Surrogate-model predictions

We ran ML-estimated HSE06 on interstitial Re atoms, q = 0 in SiC (F-43m) (3C) and found that its activation energy for migration is 1.92 eV.